Estimated by a model fitted to DFT

tetragonal niobium phosphide (001) on titanium disilicide (111) (Fddd) by ML-estimated r²SCAN+rVV10 => work of separation 3.6 J/m²